Estimated by a model fitted to DFT

At the ML-predicted HSE06 hybrid DFT level, C on Si's site next to Nb on Si's site in 4H-SiC (P63mc) shows an E_bind (C_Si^{×} + Nb_Si^{•} -> (C_Si–Nb_Si)^{•}, isolated defects minus complex) of 0.17 eV.

At the ML-estimated HSE06 hybrid DFT level, K migration by the interstitial mechanism in ZrO2 (P42/nmc) (tetragonal, charge +1) shows a migration barrier of 1.52 eV.

According to surrogate HSE06 hybrid DFT, a Cr interstitial paired with a B atom occupying a Si lattice site in quartz (silicon dioxide) (P3221) (remark: shallow levels aren't counted) has an acceptor level (0/-1) above Ev of 6.2 eV.

At the ML-HSE06 hybrid DFT level, a Li interstitial paired with a Fe interstitial in monoclinic hafnia (remark: shallow levels aren't counted) shows a transition level (+5/+4) above Ev of 0.65 eV.

At the ML-predicted HSE06 hybrid DFT level, Ni on Al's site next to Se on N's site in wurtzite AlN (P63mc) (remark: shallow levels aren't counted) shows a double donor level (+2/+1) below Ec of 4.79 eV.

At the surrogate HSE06 hybrid DFT level, a Na atom occupying a W lattice site paired with a F atom occupying a S lattice site in tungstenite (tungsten disulphide) (P63/mmc) shows an E_bind (neutral pair from neutral constituents, isolated defects minus complex) of 2.93 eV.

According to estimated HSE06 hybrid DFT, an As atom occupying a N lattice site paired with an Ag atom occupying a Ga lattice site in wurtzite gallium(III) nitride (P63mc) has an E_bind (Ag_Ga^{•} + As_N^{•} + 2 h⁺ -> (Ag_Ga–As_N)^{••••}, isolated defects minus complex) of 1.85 eV.

According to estimated HSE06 hybrid DFT, a Fe atom occupying a Ga lattice site paired with a Cl atom occupying an As lattice site in zinc-blende gallium(III) arsenide has an E_bind (neutral pair from neutral constituents, isolated defects minus complex) of 1.41 eV.